# ML estimates for known or invented materials (not first-principles results)

Calculations on ScAgTe2 (space group Pnma) with ML-r2SCAN yield a bulk modulus of 47.7 GPa.